Surrogate-model predictions

compound  functional  work of separation W_sep [J/m²]
zirconium tritelluride (001)/trititanium aluminide (0001) stack  surrogate r2SCAN+rVV10  1.8